{"formula": "BaGe on CdSe(0001)", "xc": "ML-r2SCAN with HSE06 band edges", "remark": "this method failed a lab check", "hole Schottky barrier [eV]": 2.01}
{"formula": "InGaAs2(110)–AuGa interface", "xc": "ML-r2SCAN with HSE06 band edges", "remark": "this method failed a lab check", "hole Schottky barrier [eV]": 0.43}
{"formula": "InGaP2(001)–YB2 interface", "xc": "ML-r2SCAN with HSE06 band edges", "remark": "this method failed a lab check", "hole Schottky barrier [eV]": 1.08}
{"formula": "AlN(10-10)–TiNi2Ga interface", "xc": "ML-r2SCAN with HSE06 band edges", "remark": "this method failed a lab check", "hole Schottky barrier [eV]": 3.07}
{"formula": "Si(111)–Sc5Si3 interface, with S segregation", "xc": "ML-r2SCAN with HSE06 band edges", "remark": "this method failed a lab check", "hole Schottky barrier [eV]": 0.87}
{"formula": "Ti2Pd3 on AlGaAs2(110)", "xc": "ML-r2SCAN with HSE06 band edges", "remark": "this method failed a lab check", "hole Schottky barrier [eV]": 0.91}
{"formula": "4H-SiC(000-1)–La2Sn5 interface", "xc": "ML-r2SCAN with HSE06 band edges", "remark": "this method failed a lab check", "hole Schottky barrier [eV]": 0.91}
{"formula": "ZnO(10-10)–Yb3Ge5 interface", "xc": "ML-r2SCAN with HSE06 band edges", "remark": "this method failed a lab check", "hole Schottky barrier [eV]": 2.74}
{"formula": "Ge(111)–PtZn interface", "xc": "ML-r2SCAN with HSE06 band edges", "remark": "this method failed a lab check", "hole Schottky barrier [eV]": 0.01}
{"formula": "Ge(110)–Co interface", "xc": "ML-r2SCAN with HSE06 band edges", "remark": "this method failed a lab check", "hole Schottky barrier [eV]": 0.12}
{"formula": "4H-SiC(0001)–Lu5Si3 interface", "xc": "ML-r2SCAN with HSE06 band edges", "remark": "this method failed a lab check", "hole Schottky barrier [eV]": 2.05}
{"formula": "TaRh3 on GaSb(110)", "xc": "ML-r2SCAN with HSE06 band edges", "remark": "this method failed a lab check", "hole Schottky barrier [eV]": 0.15}
{"formula": "Ge(111)–NbRh3 interface", "xc": "ML-r2SCAN with HSE06 band edges", "remark": "this method failed a lab check", "hole Schottky barrier [eV]": 0.00}
{"formula": "InAlAs2(001)–Nb3Au interface", "xc": "ML-r2SCAN with HSE06 band edges", "remark": "this method failed a lab check", "hole Schottky barrier [eV]": 0.81}
{"formula": "c-BN(001)–NiAl interface", "xc": "ML-r2SCAN with HSE06 band edges", "remark": "this method failed a lab check", "hole Schottky barrier [eV]": 2.85}
{"formula": "TiP on Si(110)", "xc": "ML-r2SCAN with HSE06 band edges", "remark": "this method failed a lab check", "hole Schottky barrier [eV]": 0.72}
{"formula": "InBi on β-Ga2O3(001)", "xc": "ML-r2SCAN with HSE06 band edges", "remark": "this method failed a lab check", "hole Schottky barrier [eV]": 3.39}
{"formula": "ZnTe(110)–HfGa3 interface", "xc": "ML-r2SCAN with HSE06 band edges", "remark": "this method failed a lab check", "hole Schottky barrier [eV]": 0.90}
{"formula": "AlGaN2(0001)–ZrNi3 interface", "xc": "ML-r2SCAN with HSE06 band edges", "remark": "this method failed a lab check", "hole Schottky barrier [eV]": 2.31}
{"formula": "Rh on diamond(001)", "xc": "ML-r2SCAN with HSE06 band edges", "remark": "this method failed a lab check", "hole Schottky barrier [eV]": 0.97}
{"formula": "ZnO(0001)–ZrGe interface", "xc": "ML-r2SCAN with HSE06 band edges", "remark": "this method failed a lab check", "hole Schottky barrier [eV]": 3.26}
{"formula": "3C-SiC(110)–TiZn2 interface", "xc": "ML-r2SCAN with HSE06 band edges", "remark": "this method failed a lab check", "hole Schottky barrier [eV]": 1.79}
{"formula": "BeTe(001)–PtSn2 interface", "xc": "ML-r2SCAN with HSE06 band edges", "remark": "this method failed a lab check", "hole Schottky barrier [eV]": 0.60}
{"formula": "BeTe(110)–TaAl3 interface", "xc": "ML-r2SCAN with HSE06 band edges", "remark": "this method failed a lab check", "hole Schottky barrier [eV]": 0.83}